These calculated values have been blurred a little, so none is exact.

Approximate HSE06 | a B–As defect pair (B_Ga–As_N) in wurtzite GaN | binding energy (positive if they attract) (between neutral defects) | about 1.15 eV
Approximate HSE06 puts the binding energy (positive if they attract) (between neutral defects) for Au on Si's site next to In on Si's site in diamond cubic Si (Fd-3m) at 1.14 eV.
For Hf on Y's site next to Zr on Y's site in cubic Y2O3 (Ia-3), we find the approximate HSE06 binding energy (positive if they attract) (between neutral defects) to be about -0.08 eV.
In approximate HSE06, the binding energy (positive if they attract) (between neutral defects) associated with a S–Fe defect pair (S_N–Fe_Ga) in hexagonal GaN is 1.65 eV.
The predicted binding energy (positive if they attract) (between neutral defects) for a vacancy–Al defect pair (Va_Sr–Al_Ti) in antiferrodistortive TiSrO₃ (remark: sensitive to the host's soft mode; the perfect host can distort, which the reference lacks; the host may rearrange around Al_Ti–v_Sr(0); the host may rearrange around v_Sr(0)), using approximate HSE06, is about 0.62 eV.
As for a vacancy–Si defect pair (Va_Zn–Si_Ga) in ZnGaInO₄ (P2/m, ordered alloy structure) (remark: the host may rearrange around v_Zn(0)), the binding energy (positive if they attract) (between neutral defects) with approximate HSE06 comes out at 2.20 eV.
Checked the approximate HSE06 binding energy (positive if they attract) (between neutral defects) for B on Si's site next to B on Si's site in 3C-SiC (F-43m) and got 1.31 eV.
With the approximate HSE06 functional, the binding energy (positive if they attract) (between neutral defects) for a N–Cl defect pair (N_Se–Cl_Se) in zinc blende ZnSe (F4̄3m) works out to 2.52 eV.
The binding energy (positive if they attract) (between neutral defects) obtained with approximate HSE06 for C on Si's site next to interstitial O in alpha-quartz SiO2 (P3221) is about 1.40 eV.
For a system consisting of a H–Ti defect pair (Hᵢ–Ti_Ga) in β-Ga₂O₃ (C2/m), the approximate HSE06 binding energy (positive if they attract) (between neutral defects) is 0.15 eV.
In the case of a Na–La defect pair (Na_Ca–La_Ca) in alpha-CaF₂, the binding energy (positive if they attract) (between neutral defects) from approximate HSE06 is 8.3 eV.
